Rough figures, taken from calculations and perturbed at random

[approximate HSE06] beta-Ga2O3 (C2/m), complex of Li replacing a Ga atom and S substituting for O: binding energy (positive if they attract) (Li_Ga(0) + S_O(+2) → Li_Ga–S_O(+2)) = 3.66 eV
[approximate HSE06] zinc-blende AlAs, oxygen on the arsenic site next to silicon replacing an aluminum atom: (+1/0) level measured from the valence band maximum = 0.92 eV
[approximate HSE06] cubic Sc2O3 (Ia-3), Mg on Sc's site next to N on O's site: ε(+2/+1) − E_V = 1.74 eV
[approximate HSE06] alpha-Al2O3 (R-3c), empty Al lattice site immediately neighbouring the Si-on-Al substitution (remark: Si_Al–v_Al(-4) may not be converged; Si_Al–v_Al can rearrange into a lower defect; v_Al can rearrange into a lower defect): binding energy of the complex formed via Si_Al(-1) + v_Al(-3) → Si_Al–v_Al(-4) = -0.2 eV